crystal, symmetry, functional, bulk modulus B0 [GPa]
Lu6Zn4Ni2O15, "P-1, #2", ML-r²SCAN, 156
Ni8IrS8, "Fm-3m, #225", ML-r²SCAN, 131
dysprosium sesquisulfide, "Cm, #8", ML-r²SCAN, 75
K4Rb2Sc12O21, Fm-3m, ML-r²SCAN, 123
ThRu2As2, "Pnma, #62", ML-r²SCAN, 174
Ga2Hf2O7, P21/c, ML-r2SCAN+rVV10, 150
La21Sc2BiO36, "R-3, #148", ML-r2SCAN+rVV10, 127
Fe2CoNi2Te, "P63/m, #176", ML-r²SCAN, 90
AgZrO(PO4), "C2/c, #15", ML-r²SCAN, 100
LiHgAsO4, "Pmn21, #31", ML-r²SCAN, 67
Ca3Fe2Sn4, "C2/m, #12", ML-r²SCAN, 50
LaRhGa4Si2, "P4/mmm, #123", ML-r²SCAN, 101
Cs2LiAlH6, "P-3m1, #164", ML-r²SCAN, 18
K2CoZnH6, "Fm-3m, #225", ML-GGA-PBEsol, 47
TiNb6In, Pm-3, ML-r²SCAN, 161
Pd2VGa, "I4/mmm, #139", ML-r²SCAN, 166
NbRhIrPt, "Pmmm, #47", ML-r²SCAN, 300
PaTaVGaO9, "P21, #4", ML-r2SCAN+U, 117
Ra14GeTe16, I-42m, ML-r2SCAN+rVV10, 28
PdTc9As19Te, "P-6, #174", ML-r2SCAN+rVV10, 141
MgFe4Bi12, "Im-3, #204", ML-r²SCAN, 53
Ca10Y2Hf3In2Si8, "Cmcm, #63", ML-r2SCAN+rVV10, 55
sumanene, "R3m, #160", ML-r2SCAN+rVV10, 14
Zr2FeAl3, "R-3m, #166", ML-r²SCAN, 123